Within ML-DFT-r2SCAN, the (001) surface of aluminium titanate (Al2TiO5) (space group Pnma) (from the bulk band edges) is found to have an ionization energy of 8.11 eV.